According to ML-r2SCAN+rVV10, amorphous Mg55La45 oxide (remark: a learned potential made the glass) has an E_form of -3.23 eV/atom. At the ML-r2SCAN+rVV10 level, amorphous Al52Sr35Hf13 oxide (remark: a learned potential made the glass) shows an E_form of -3.34 eV/atom. According to ML-r2SCAN+rVV10, amorphous Si-La-B-O (cation ratio Si:La:B = 77:14:9) (remark: a learned potential made the glass) has an E_form of -3.04 eV/atom. At the ML-r2SCAN+rVV10 level, amorphous Y79Ta21 oxide (remark: a learned potential made the glass) shows an E_form of -3.69 eV/atom. At the ML-r2SCAN+rVV10 level, amorphous In71Ni21Si8 oxide (remark: a learned potential made the glass) shows an E_form of -1.87 eV/atom. According to ML-r2SCAN+rVV10, a-MgO-ZnO-In2O3-Ga2O3 (39.8 mol% ZnO, 15.1 mol% In2O3 and 5.4 mol% Ga2O3, balance MgO) (remark: a learned potential made the glass) has an E_form of -2.04 eV/atom. According to ML-r2SCAN+rVV10, amorphous Si63Bi37 oxide (remark: a learned potential made the glass) has an E_form of -2.43 eV/atom. According to ML-r2SCAN+rVV10, a-Hf0.68Ge0.25Sn0.07O2 (remark: a learned potential made the glass) has an E_form of -3.07 eV/atom. At the ML-r2SCAN+rVV10 level, a-Ge59Sb4Se28Te9 (remark: a learned potential made the glass) shows an E_form of 0.01 eV/atom. According to ML-DFT-r2SCAN, B13Hf77Zr10 metallic glass (remark: a learned potential made the glass) has an E_form of -0.01 eV/atom. At the ML-r2SCAN+rVV10 level, a-Al0.87P0.13O1.63 (remark: a learned potential made the glass) shows an E_form of -3.10 eV/atom. At the ML-r2SCAN+rVV10 level, a-As15Se60Te25 (remark: a learned potential made the glass) shows an E_form of 0.07 eV/atom. According to ML-r2SCAN+rVV10, a-Ge17Se62Te21 (remark: a learned potential made the glass) has an E_form of -0.06 eV/atom. According to ML-r2SCAN+rVV10, a-Y2O3-Nb2O5-ZrO2-TiO2 (23.3 mol% ZrO2, 21.7 mol% TiO2 and 18.6 mol% Nb2O5, balance Y2O3) (remark: a learned potential made the glass) has an E_form of -3.54 eV/atom. At the ML-DFT-r2SCAN level, B15Co67Ti6W12 metallic glass (remark: a learned potential made the glass) shows an E_form of 0.06 eV/atom. At the ML-r2SCAN+rVV10 level, a-TeO2-WO3-HfO2 (35 mol% WO3 and 15 mol% HfO2, balance TeO2) (remark: a learned potential made the glass) shows an E_form of -1.93 eV/atom. At the ML-r2SCAN+rVV10 level, amorphous Mo66Ge34 oxide (remark: a learned potential made the glass) shows an E_form of -2.10 eV/atom. At the ML-r2SCAN+rVV10 level, amorphous P12Se77Te11 (remark: a learned potential made the glass) shows an E_form of 0.08 eV/atom. According to ML-r2SCAN+rVV10, a-SiO2-WO3-B2O3 (25.3 mol% WO3 and 9.9 mol% B2O3, balance SiO2) (remark: a learned potential made the glass) has an E_form of -2.65 eV/atom. At the ML-r2SCAN+rVV10 level, a-La33Mo11N56 (3.114 g/cc) (remark: a learned potential made the glass) shows an E_form of -1.12 eV/atom. At the ML-r2SCAN+rVV10 level, amorphous Sb49S41Nb10 (remark: a learned potential made the glass) shows an E_form of -0.22 eV/atom. At the ML-r2SCAN+rVV10 level, a-Ta2O5-SiO2-HfO2 (28.2 mol% Ta2O5 and 23.1 mol% HfO2, balance SiO2) (remark: a learned potential made the glass) shows an E_form of -3.10 eV/atom. According to ML-r2SCAN+rVV10, a-La2O3-SiO2 (43.8 mol% SiO2, balance La2O3) (remark: a learned potential made the glass) has an E_form of -3.57 eV/atom. According to ML-r2SCAN+rVV10, amorphous Mo54Al23In23 oxide (remark: a learned potential made the glass) has an E_form of -2.40 eV/atom. According to ML-r2SCAN+rVV10, a-P6Sb56Se16Te22 (remark: a learned potential made the glass) has an E_form of 0.02 eV/atom. At the ML-r2SCAN+rVV10 level, a-S11Sb63Te26 (remark: a learned potential made the glass) shows an E_form of 0.03 eV/atom. According to ML-r2SCAN+rVV10, a-Ge10Sn18Te72 (remark: a learned potential made the glass) has an E_form of 0.01 eV/atom. At the ML-r2SCAN+rVV10 level, a-Al2O3-Y2O3-SiO2 (25 mol% Y2O3 and 7.7 mol% SiO2, balance Al2O3) (remark: a learned potential made the glass) shows an E_form of -3.39 eV/atom. According to ML-r2SCAN+rVV10, a-Mg0.78Si0.22O1.22 (remark: a learned potential made the glass) has an E_form of -2.96 eV/atom. At the ML-r2SCAN+rVV10 level, amorphous Sn49In41Si10 oxide (remark: a learned potential made the glass) shows an E_form of -1.88 eV/atom. According to ML-r2SCAN+rVV10, a-Zn0.92Sn0.08O1.08 (remark: a learned potential made the glass) has an E_form of -1.56 eV/atom. According to ML-r2SCAN+rVV10, amorphous Si22Sb11Te67 (remark: a learned potential made the glass) has an E_form of 0.02 eV/atom.